Estimates, from a fitted model

Columns: ML-estimated volume per atom [Å³ per atom]; ML-estimated thermal conductivity k [W/(m K)]; ML-estimated Debye temperature [K]
CeZr$_2$As$_2$ (I4/mmm) is 22.0 8.6 278
Na$_4$Sm$_2$Sn$_4$O$_{13}$ is 13.13 2.73 459
Cu$_3$AuSe$_2$ is 17.57 0.65 182
TbV$_6$Ge$_6$ is 15.31 4.56 508
Rb$_2$Mo$_3$Te$_2$O$_{14}$ is 15.54 1.17 259
Ce$_2$AlRe is 23.6 4.21 174
Cd$_6$InMn$_2$Sr$_3$ is 25.9 5.8 194
Rb$_2$NaCuF$_6$ is 14.79 1.81 328
RhSn$_{0.3}$Pb$_{0.7}$ is 19.81 24.8 260
Ba6Nd2Ge3 is 37.7 0.52 150
MnSbMo$_2$O$_8$ is 14.00 1.90 316
ZrAlI2 is 30.6 2.54 167
BP4O4 is 16.58 6.5 344
CeFe3.6Pd0.4P12 is 14.19 11.0 640
Br$_2$C$_6$H$_{16}$N$_2$O$_2$Pt is 10.57 1.60 228
Nd$_4$MgIr is 28.6 0.77 179
GdCdTe2O8 is 13.16 2.29 345
TlH2C3Te is 16.59 2.20 163
Sr2GeB2O7 is 11.62 3.31 533
Ba$_2$As$_8$N$_7$Cl$_{23}$ is 26.5 0.81 159
Ce$_2$Nb$_3$H$_3$O$_{10}$ is 11.72 1.99 425
Ga$_2$Si$_3$ is 18.67 9.2 413
AgH$_2$(BrO$_3$)$_3$ (P1) is 13.82 0.86 208
RbTiCl$_3$O is 25.2 0.73 184
SbTe(STe$_3$)·Li$_2$Te is 28.1 0.85 176
MnPdSe4O12 is 14.55 2.30 271
Ba$_3$Ta$_2$Se$_8$ is 28.4 0.53 178
K2Mo2AsLiO10 is 15.40 1.35 315
Sr$_5$Li$_2$W$_3$O$_{15}$ is 12.59 2.24 370
GaK$_{18}$Cl$_3$O$_{21}$ is 18.12 1.20 290
Cs4BeAs14 (P21/c) is 32.3 0.79 161
ordered Cs$_{0.5}$K$_{0.5}$TlF$_3$ is 20.2 0.88 184